Surrogate-model predictions

crystal; theory; remark; work of separation W_sep [J/m²]
P4/mmm MnIr(110) on I41/a BaMoO4(112); surrogate r2SCAN+rVV10; this method failed a lab check: work of separation; 1.14
tetragonal V8N (100) covered by rhombohedral Sb (0001); surrogate r2SCAN+rVV10; -; 2.21
M'-type GdTaO4 (010) covered by body-centered cubic Mo (110); surrogate r2SCAN+rVV10; this method failed a lab check: work of separation; 1.58
orthorhombic OsAs2 (010) covered by cubic TaC (100); surrogate r2SCAN+rVV10; this method failed a lab check: work of separation; 1.45